Estimates, from a fitted model

For each compound: ML-estimated refractive index; ML-estimated Debye temperature θ_D [kelvin]; ML-estimated total thermal conductivity [W/mK]
CuH4Br2O2 is 1.82, 220, 2.13
Al2SiO3.89F2.11H0.09 is 1.58, 830, 9.9
CoBr is 2.30, 170, 3.02
H8SeCl6O2 is 1.65, 200, 1.02
P2_1/c SrGa2S4 is 2.20, 290, 1.93
Ge3V4O12 is 2.19, 560, 4.99
B0.96Fe0.25Mn0.75O3 is 2.11, 610, 6.8
Mn0.28Cd0.72Te is 2.68, 160, 1.85
SrNiPbF6 is 1.59, 310, 1.35
Co3Au4O6F6 is 2.16, 270, 3.31
Ca4VCoAs4O18 is 1.80, 430, 2.31
HfTl2HgSe2O10 is 1.93, 220, 0.96
Rb0.16K0.84Cl is 1.49, 220, 2.98
KGaS2 is 2.03, 250, 2.77
Tl3SbSe3 is 3.60, 110, 0.318
Ca6BSBrN4 is 2.09, 380, 2.36
ZnTeO4 is 2.00, 470, 10.7
Ba4YGe2F19 is 1.47, 300, 1.29
R3m Ba3CaMg2Te2O12 is 1.89, 460, 2.51
RbBSi2O6 is 1.57, 550, 2.62
Sr2HfS4 is 2.53, 280, 1.31
Tl2CuSi6C4N12 is 1.90, 380, 4.49
RbGdAs4O12 is 1.71, 330, 2.73
Rb3SF9 is 1.33, 180, 0.72
CaBaAsHO5 is 1.74, 370, 1.70
P6/mcc Be3Al2Ge6O18 is 1.66, 610, 7.5
CsNaI2 is 1.75, 120, 0.63
Li2CuH4Cl4O2 is 1.66, 290, 1.45
Na2TiO3 is 1.80, 470, 2.85
K2WO6H4 is 1.58, 250, 1.12
GeBi4Pd2O10 is 2.50, 260, 1.76
TlInO2 is 2.47, 240, 2.93